# Neural-network predictions for real and hypothetical materials (not calculations)

When the In0.9375Ga0.0625As0.9375Sb0.0625/In0.625Al0.3125Ga0.0625P interface (substrate: GaAs(001)) is calculated with ML-HSE06 + SOC (remark: this method failed a lab check), the electron barrier from the first layer into the second is 0.90 eV. We ran ML-HSE06 + SOC on In0.5625Al0.0625Ga0.375As/Zn0.4375Cd0.3125Mg0.25Se on Zn0.3125Cd0.6875Se(001) (remark: this method failed a lab check) and found that its electron barrier from the first layer into the second is 0.48 eV. When In0.1875Al0.625Ga0.1875As/AlAs0.1875P0.8125 on GaAs(001) is calculated with ML-HSE06 + SOC (remark: this method failed a lab check), the electron barrier from the first layer into the second is -0.53 eV. We ran ML-HSE06 + SOC on the InAs1−xSbx (x = 0.0625)/In0.3125Al0.6875As0.875Sb0.125 interface (substrate: InP(001)) (remark: this method failed a lab check) and found that its electron barrier from the first layer into the second is 0.94 eV. When the Al0.0625Ga0.9375As0.3125P0.6875/InxGa1−xP (x = 0.75) interface (substrate: GaAs(001)) is calculated with ML-HSE06 + SOC (remark: this method failed a lab check), the electron barrier from the first layer into the second is -0.23 eV. We ran ML-HSE06 + SOC on Al0.9375Ga0.0625As0.5P0.5/GaP on AlP0.8125Sb0.1875(110) (remark: this method failed a lab check) and found that its electron barrier from the first layer into the second is 0.24 eV. We ran ML-HSE06 + SOC on the ZnxCd1−xSe (x = 0.3125)/InxAl1−xP (x = 0.75) interface (substrate: AlP0.6875Sb0.3125(001)) (remark: this method failed a lab check) and found that its electron barrier from the first layer into the second is 0.65 eV. When the AlxGa1−xAs (x = 0.0625)/In0.0625Ga0.9375Sb0.75P0.25 interface (substrate: GaAs(110)) is calculated with ML-HSE06 + SOC (remark: this method failed a lab check), the electron barrier from the first layer into the second is 0.00 eV. When In0.75Ga0.25As/In0.1875Al0.75Ga0.0625As on InP(001) is calculated with ML-HSE06 + SOC (remark: this method failed a lab check), the electron barrier from the first layer into the second is 0.92 eV. When the InxAl1−xSb (x = 0.8125)/AlxGa1−xAs (x = 0.5625) interface (substrate: InP(001)) is calculated with ML-HSE06 + SOC (remark: this method failed a lab check), the electron barrier from the first layer into the second is 0.16 eV. We ran ML-HSE06 + SOC on the In0.8125Ga0.1875As0.3125P0.6875/In0.5Al0.5As0.75P0.25 interface (substrate: InP(001)) (remark: this method failed a lab check) and found that its electron barrier from the first layer into the second is 0.44 eV. When the ZnxCd1−xSe (x = 0.4375)/InxAl1−xAs (x = 0.4375) interface (substrate: GaAs(001)) is calculated with ML-HSE06 + SOC (remark: this method failed a lab check), the electron barrier from the first layer into the second is 0.62 eV. We ran ML-HSE06 + SOC on the AlxGa1−xN (x = 0.375)/In0.25Al0.125Ga0.625N interface (substrate: AlN(0001)) (remark: this method failed a lab check) and found that its electron barrier from the first layer into the second is -1.03 eV. When GaSb/Al0.5625Ga0.4375As0.6875Sb0.3125 on In0.125Al0.875Sb(001) is calculated with ML-HSE06 + SOC (remark: this method failed a lab check), the electron barrier from the first layer into the second is -0.03 eV. When the InxGa1−xAs (x = 0.6875)/In0.1875Al0.8125As0.4375Sb0.5625 interface (substrate: In0.25Al0.75Sb(001)) is calculated with ML-HSE06 + SOC (remark: this method failed a lab check), the electron barrier from the first layer into the second is 1.20 eV. We ran ML-HSE06 + SOC on the AlAs/In0.1875Ga0.8125As0.75Sb0.25 interface (substrate: GaAs(001)) (remark: this method failed a lab check) and found that its electron barrier from the first layer into the second is -0.19 eV. We ran ML-HSE06 + SOC on the ZnxCd1−xSe (x = 0.4375)/ZnSe1−xTex (x = 0.75) interface (substrate: GaSb(001)) (remark: this method failed a lab check) and found that its electron barrier from the first layer into the second is 0.81 eV. When the In0.1875Al0.125Ga0.6875As/InxGa1−xP (x = 0.6875) interface (substrate: In0.25Al0.75As(001)) is calculated with ML-HSE06 + SOC (remark: this method failed a lab check), the electron barrier from the first layer into the second is 0.11 eV. We ran ML-HSE06 + SOC on the AlxGa1−xAs (x = 0.375)/AlAs1−xPx (x = 0.625) interface (substrate: GaAs(001)) (remark: this method failed a lab check) and found that its electron barrier from the first layer into the second is -0.50 eV. When the GaAs1−xSbx (x = 0.4375)/AlAs1−xPx (x = 0.6875) interface (substrate: GaAs(001)) is calculated with ML-HSE06 + SOC (remark: this method failed a lab check), the electron barrier from the first layer into the second is -0.39 eV. We ran ML-HSE06 + SOC on the Zn0.8125Cd0.1875S0.125Te0.875/In0.4375Ga0.5625As0.25P0.75 interface (substrate: Zn0.125Cd0.875Se(001)) (remark: this method failed a lab check) and found that its electron barrier from the first layer into the second is -0.73 eV. When the GaAs1−xPx (x = 0.9375)/ZnxCd1−xS (x = 0.4375) interface (substrate: GaAs(001)) is calculated with ML-HSE06 + SOC (remark: this method failed a lab check), the electron barrier from the first layer into the second is -0.36 eV. When the AlAs1−xSbx (x = 0.375)/InAs interface (substrate: MgS(110)) is calculated with ML-HSE06 + SOC (remark: this method failed a lab check), the electron barrier from the first layer into the second is -0.51 eV. We ran ML-HSE06 + SOC on the In0.1875Ga0.8125As0.625Sb0.375/MgSe interface (substrate: InP(001)) (remark: this method failed a lab check) and found that its electron barrier from the first layer into the second is 0.71 eV.